ML-r²SCAN gives Sc4Ir7Bi6 [Im-3m, #229] an orientation-averaged linear expansion coefficient α(300 K) of 12.6 ppm/°C. ML-DD-RSH-CAM predicts that Te on Zn's site in AlZnTe2 [P3m1] (remark: further charges may be stable) has a (0/+) charge transition level above the VBM of 0.51 eV. ML-r2SCAN+U and HSE06 predicts that LaLuZn2O5 [C2/c, #15] has a low-frequency dielectric constant of 18.4. ML-r²SCAN gives the (0001) surface of PdRhZn2 [P-3m1, #164] a surface energy γ of 1.63 J m-2. ML-r²SCAN predicts that Y5Ag2Ga [Cm, #8] has an ωp of 1.75 eV. ML-r2SCAN+rVV10 with HSE06 band edges predicts that Pm-3m RuAl(100) on I4/mmm La2O2Te(101) (remark: this method failed a lab check) has an n-SBH of 1.24 eV. ML-PBEsol + SOC predicts that NaC7Bi3 [P6/m, #175] has a resistivity ρ at 300 K of 15.2 μΩ cm. ML-r²SCAN predicts that the (010) surface of KLiAc8Ag2O16 [Cc, #9] has a surface energy γ of 0.91 J m-2. ML-r2SCAN+rVV10 gives TaV10Se19 [I4mm] a predicted E_gap of 0.00 eV. ML-HSE gives a S-site vacancy (VS) in lutetium(III) sulfide [Pbcn, #60] (remark: further charges may be stable) a (−/0) charge transition level above the VBM of 3.27 eV. ML-r2SCAN+rVV10 gives Bi2O2FBr [P4/nmm, #129] a modulus of rigidity of 33.4 GPa. ML-r²SCAN gives Nb11N14 [R3, #146] (remark: without LO-TO splitting) a top zone-centre optical mode of 689 cm-1. ML-r²SCAN gives La2Y11In4Si6 [R-3m, #166] a predicted E_gap of 0.00 eV. an ML model of a dielectric-dependent hybrid + SOC predicts that a La0.5Y0.5ScO3/LaAl0.5Sc0.5O3 heterostructure on a (001) SrHfO3 substrate (remark: this method failed a lab check) has a conduction-band edge of the second layer above that of the first layer of 0.00 eV. ML-RPBE predicts that the (1-10) surface of La2SiC [P1, #1] has an Ead of N using RPBE of -1.58 eV. ML-r²SCAN gives the Li–Fe antisite pair in LiFeO(PO4) [Pnma, #62] (charge: 0) a swap energy ΔE_swap for two nearby atoms of 1.18 eV.